The numbers that follow are not calculations or measurements: all are machine-learned estimates of what the specified method would give. Some random noise has been added.

The short answer is that the surrogate r2SCAN+rVV10 relaxed adhesion energy (work per area to split the interface, minimized over which surface keeps the impurity) for an overlayer of Re(0001) on WO3(010) (monoclinic tungsten trioxide structure) with 3/4 ML of C at the buried interface (remark: this method failed a lab check: a work of adhesion's change between two substrates) is about 0.6 J/m2.
Result for the Pt(001)/wolframite-type InTaO4(010) interface after the addition of 7.0 atoms/nm² of B (remark: not checked against measurements), surrogate r2SCAN level, work of separation: about 1.6 J/m².
Estimated binding energy (energy released when two neutral defects form a neutral pair) for the first-neighbour pair formed by the Ti_i defect and P on the Al sublattice in θ-Al2O3 (surrogate HSE06): about 3.72 eV.
Turning to a complex of Se occupying one Si site and the Be_Si substitutional defect at nearest-neighbour separation in silicon (remark: all defects neutral), the surrogate HSE06 binding energy amounts to about 2.88 eV.
The surrogate HSE06 data give the defect-defect binding energy for the nearest-neighbour pair of the Re_W substitutional defect and a single Cl atom replacing S in bulk 2H-WS2 (remark: all defects neutral) as about 0.87 eV.
Property: interfacial work of separation (both surfaces relaxed, impurity retained by the one that binds it more strongly); system: the Y(0001)/tetragonal zirconia-type ZrO2(001) interface with H at 10.6 atoms per nm² (remark: not checked against measurements); surrogate r2SCAN value: 1.6 J/m2.
Method: surrogate HSE06; property: defect binding energy (pair and separate parts all uncharged, positive means bound); structure: the first-neighbour pair formed by the Hf_Be substitutional defect and the S_O substitutional defect in BeO; value: -0.7 eV.
The short answer is that the surrogate HSE06 pair binding energy (neutral charge states, negative if unbound) for B at an interstitial site paired with an extra Ni atom between lattice sites at nearest-neighbour distance in bulk 2H-MoS2 is 1.1 eV.
Result for rutile TiO2 containing one Ta atom in place of a host Ti atom and a single Hf interstitial as nearest neighbours, surrogate HSE06 level, pair stabilization energy (energy saved by combining two neutral defects into a neutral complex): about -1.00 eV.
For the incremental binding energy (separate cluster and interstitial minus the combined complex, all neutral) of interstitial B added to the vacancy-dopant cluster AsV in Si (Fd-3m), surrogate HSE06 yields 6.2 eV.
